Machine-learning estimates, not calculations

Q: What does ML-HSE06 give for B on Hf's site next to Sr on Hf's site in baddeleyite-type HfO2 (remark: shallow levels aren't counted)?
A: The transition level above valence band (0/-1) is 0.85 eV.

Task: estimate the ML-HSE06 result for the nearest-neighbour configuration of C occupying one P site and one Cr atom in an interstitial position in cubic InP in F-43m (remark: shallow levels aren't counted).
Answer: ε(+1/0) measured down from the conduction band edge 0.52 eV

Task: estimate the estimated r2SCAN result for the 0 state of diffusing Te interstitials in GeO2 in P42/mnm (rutile).
Answer: migration barrier 0.62 eV

Q: What does surrogate HSE06 give for a Co atom occupying a Si site paired with an extra, interstitial Mn atom in diamond cubic Si?
A: The complex binding energy, Co_Si(0) + Mn_i(+1) → Co_Si–Mn_i(+1) is 1.23 eV.

Q: What does ML-HSE06 give for interstitially diffusing Te with charge +4 in HfSiO4 in I41/amd (zircon-type)?
A: The rate-limiting migration barrier is 2.16 eV.

Task: estimate the ML-predicted r2SCAN result for migration of interstitial platinum in Cu2O in Pn-3m (cuprite, charge 0).
Answer: migration barrier 0.85 eV

Task: estimate the ML-HSE06 result for Mn on Al's site next to Sn on Al's site in wurtzite AlN (remark: shallow levels aren't counted).
Answer: E(+1/0) − E_VBM 1.78 eV

Q: What does ML-estimated HSE06 give for the F interstitial paired with one Lu atom in place of a host Mg atom at nearest-neighbour distance in MgO in Fm-3m?
A: The binding energy, neutral complex from neutral partners is 6.09 eV.

Task: estimate the ML-estimated HSE06 result for a nearest-neighbor pair of a Na atom at an interstitial site and a P_Si substitution in α-quartz SiO2.
Answer: binding energy with the Fermi level at mid-gap -1.29 eV

Task: estimate the estimated HSE06 result for the Fe_W-Li_W complex in bulk 2H-WS2.
Answer: binding energy of the neutral pair 0.55 eV

Task: estimate the surrogate HSE06 result for an interstitial Co atom paired with O occupying one N site at nearest-neighbour distance in wurtzite GaN.
Answer: energy released by the reaction O_N(+1) + Co_i(+1) → O_N–Co_i(+2) -0.56 eV

Task: estimate the ML-predicted r2SCAN result for diffusing S interstitials in charge state +2 in LaAlO3 in R-3c (rhombohedral).
Answer: migration barrier 1.91 eV

Task: estimate the estimated HSE06 result for one S atom in place of a host O atom immediately neighbouring the Ti-on-In substitution in cubic In2O3.
Answer: binding energy, neutral complex from neutral partners 0.05 eV

Q: What does ML-HSE06 give for the 1NN complex of substitutional F on the O site with Co at an interstitial site in wurtzite ZnO?
A: The binding energy in the neutral charge state is -0.55 eV.

Q: What does surrogate HSE06 give for interstitial Fe beside Ag at a Sn site in alpha-SnO in P4/nmm?
A: The complex binding energy with E_F at the conduction band's bottom is 0.77 eV.

Q: What does ML-HSE06 give for a nearest-neighbor pair of substitutional tantalum on the hafnium sublattice and magnesium on the zirconium site in HfZrO4 in Pc (an ordered alloy)?
A: The defect-pair binding energy for Mg_Zr(+1) + Ta_Hf(+1) → Mg_Zr–Ta_Hf(+2) is 0.16 eV.

Task: estimate the ML-estimated HSE06 result for the Ge_Al-Ni_i pair in θ-Al2O3 in C2/m.
Answer: pair binding energy at total charge +2 -0.58 eV

Q: What does ML-estimated r2SCAN give for mobile interstitial Zn with charge 0 in diamond?
A: The energy barrier for diffusion (excluding formation) is 3.07 eV.

Task: estimate the ML-predicted r2SCAN result for diffusing Ca interstitials, q = +2 in Y3Al5O12 (garnet).
Answer: migration enthalpy 0.89 eV

Task: estimate the ML-HSE06 result for Al on Ge's site next to Al on Si's site in zinc-blende SiGe (an ordered alloy) (remark: shallow levels aren't counted).
Answer: transition level for 0/-1 relative to the VBM 0.12 eV

Q: What does ML-HSE06 give for the Si-on-Cd substitution adjacent to a single In atom replacing Cd in zinc-blende CdTe (remark: shallow levels aren't counted)?
A: The +3/+1 ionization level above the VBM is 1 eV.

Task: estimate the estimated HSE06 result for a complex of a silver atom occupying a boron site and antimony in place of one boron atom in cubic BAs in F-43m.
Answer: equilibrium binding energy at mid-gap 1.07 eV

Q: What does ML-predicted HSE06 give for the nearest-neighbour pair of interstitial C and Cl on the O sublattice in monoclinic ZrO2?
A: The fixed-charge binding energy (q = -1) is 0.79 eV.

Task: estimate the ML-HSE06 result for In on La's site next to Sr on La's site in hexagonal La2O3.
Answer: fixed-charge binding energy for In_La(0) + Sr_La(+1) → In_La–Sr_La(+1) 0.53 eV